Estimated by a model fitted to DFT

Within ML-estimated HSE, a defect pair of W substituting for In and La substituting for In in zinc-blende InP [F-43m] (remark: shallow levels aren't counted) is found to have a (+2/+1) level relative to the valence band maximum of 0.65 eV.

A defect pair of a substitutional Zn dopant and a substitutional Al dopant in c-Si was studied in surrogate HSE, where its complex binding energy for neutral pair from neutral constituents (positive if bound) equals 1.17 eV.